Formula	Theory	Remark	Ideal work of separation [J/m^2]
CoAl(110) in contact with NiGe(210)	ML-r2SCAN+rVV10	this method failed a lab check	2.77
Rh(001) in contact with bixbyite-structured In2O3(110)	ML-r2SCAN+rVV10	this method failed a lab check	2.11
Cd(0001) in contact with BaF2(110)	ML-r2SCAN+rVV10	this method failed a lab check	0.36
Ag(111) in contact with Mg2SiO4(100)	ML-r2SCAN+rVV10	this method failed a lab check	0.77
Ce(001) on NbN(001) (rock salt structure)	ML-r2SCAN+rVV10	this method failed a lab check	2.41
V(110) in contact with corundum-structured In2O3(01−12)	ML-r2SCAN+rVV10	this method failed a lab check	3.98
Rh(001) on Sn-ended Ti2SnC(0001) (211 MAX structure)	ML-r2SCAN+rVV10	this method failed a lab check	4.26
Pd(111) in contact with Ti-terminated Ti3AlC2(0001)	ML-r2SCAN+rVV10	this method failed a lab check	5.63
Os(0001) in contact with IrSi(010)	ML-r2SCAN+rVV10	this method failed a lab check	4.60
Ag(001) on WO2(100) (tugarinovite structure)	ML-r2SCAN+rVV10	this method failed a lab check	1.18
Hf(0001) on TiSi2(010) (C49 structure)	ML-r2SCAN+rVV10	this method failed a lab check	3.97
Re(0001) in contact with B-terminated Mo2B(001)	ML-r2SCAN+rVV10	this method failed a lab check	5.27
CoAl(110) in contact with Na2O(111)	ML-r2SCAN+rVV10	this method failed a lab check	0.55
Au(001) in contact with GaPO4(01−12)	ML-r2SCAN+rVV10	this method failed a lab check	0.59
Pt(001) in contact with Ti2N(110)	ML-r2SCAN+rVV10	this method failed a lab check	4.96
TiAl(101) on WB(112) (α-MoB structure)	ML-r2SCAN+rVV10	this method failed a lab check	4.10
Ba(110) in contact with B-terminated Mo2B(001)	ML-r2SCAN+rVV10	this method failed a lab check	2.09
CuPd(110) in contact with NiSi(210)	ML-r2SCAN+rVV10	this method failed a lab check	3.48
Cd(0001) in contact with B-terminated ScB2(11−21)	ML-r2SCAN+rVV10	this method failed a lab check	1.76
Na(110) in contact with LaInO3(010)	ML-r2SCAN+rVV10	this method failed a lab check	1.97
Na(110) in contact with MgF2(100)	ML-r2SCAN+rVV10	this method failed a lab check	0.28
Bi(0001) on NaF(110) (rock salt structure)	ML-r2SCAN+rVV10	this method failed a lab check	0.24
Zn(0001) in contact with CaF2(111)	ML-r2SCAN+rVV10	this method failed a lab check	0.33
Cu(001) on LiYF4(101) (scheelite structure)	ML-r2SCAN+rVV10	this method failed a lab check	0.46